# Predictions of a model fitted to DFT for materials that may not exist (not calculations)

Task: estimate the ML-HSE06 result for a substitutional antimony impurity at the tin site (Sb_Sn) in Sn3N4 (Fd-3m) (remark: further charges may be stable).
Answer: donor level (+1/0) above E_v 1.60 eV

Q: What does ML-HSE06 give for ThSbTe (P4/nmm)?
A: The predicted bandgap energy is 0.00 eV.

Task: estimate the ML-r2SCAN result for the (1 1 0) surface plane of YbFe2Si2 (I4/mmm).
Answer: meta-GGA (r2SCAN) adsorption energy for *C 2.32 eV

Task: estimate the ML-r²SCAN with HSE06's shift result for a-Pb0.55Lu0.3Zr0.15O0.52N0.52 (remark: a learned potential made the glass; this method failed a lab check).
Answer: predicted Tauc gap 2.33 eV

Q: What does ML-r²SCAN+rVV10 give for the (0 1 2) surface plane of Ra2SiS4 (P2_1/m)?
A: The ionization energy is 4.67 eV.

Q: What does ML-r²SCAN+U give for Ce2MnCl4F3 (Ama2)?
A: The hole mass is 46 m_0.

Task: estimate the ML-r²SCAN+rVV10 result for the 1L ZrSe2/TiSe2 interface.
Answer: unrelaxed interfacial cleavage energy 0.25 J m-2

Task: estimate the ML-r²SCAN with HSE06's shift result for amorphous As11S79Te10 (remark: a learned potential made the glass; this method failed a lab check).
Answer: predicted Tauc gap 1.67 eV